A fitted model's guesses for real and hypothetical materials

ML-r²SCAN+rVV10 with HSE06 band edges run on Ca3WO6(010) on an InP(110) substrate finished: VBO (Ca3WO6 − InP) = -2.79 eV
ML-r²SCAN+rVV10 with HSE06 band edges run on Fm-3m Li2Te(111) on F-43m GaN(111)A, fit 2 finished: VBO (Li2Te − GaN) = 0.62 eV
ML-r²SCAN+rVV10 with HSE06 band edges run on CaTe(100) on a GdAlO3(110) substrate (remark: 4f levels left out) finished: VBO (CaTe − GdAlO3) = 3.47 eV
ML-r²SCAN+rVV10 with HSE06 band edges run on Ba4Ta2O9(0001) on a KNdS2(10-14) substrate (remark: 4f levels left out) finished: VBO (Ba4Ta2O9 − KNdS2) = -1.13 eV
ML-r²SCAN+rVV10 with HSE06 band edges run on LaYO3(100) on a monoclinic Ga2O3(100) substrate finished: VBO (LaYO3 − Ga2O3) = 0.56 eV
ML-r²SCAN+rVV10 with HSE06 band edges run on Bi2MoO6(110) on a NbFeSb(100) substrate, fit 3 finished: VBO (Bi2MoO6 − NbFeSb) = -2.27 eV
ML-r²SCAN+rVV10 with HSE06 band edges run on orthorhombic BaTiO3(010) on a Sr2Ge(001) substrate finished: VBO (BaTiO3 − Sr2Ge) = -3.41 eV
ML-r²SCAN+rVV10 with HSE06 band edges run on I-42d AgInS2(101) on R3m MoS2(0001) finished: VBO (AgInS2 − MoS2) = -0.29 eV
ML-r²SCAN+rVV10 with HSE06 band edges run on Sb2S3(100) on an YPtSb(110) substrate finished: VBO (Sb2S3 − YPtSb) = -1.53 eV
ML-r²SCAN+rVV10 with HSE06 band edges run on Mg2Ge(111) on a SrZnO2(001) substrate finished: VBO (Mg2Ge − SrZnO2) = 3.47 eV
ML-r²SCAN+rVV10 with HSE06 band edges run on Cu2MgSiS4(010) on a CaMoO4(101) substrate finished: VBO (Cu2MgSiS4 − CaMoO4) = 2.25 eV
ML-r²SCAN+rVV10 with HSE06 band edges run on orthorhombic BiVO4(001) on a MnS(100) substrate finished: VBO (BiVO4 − MnS) = -2.49 eV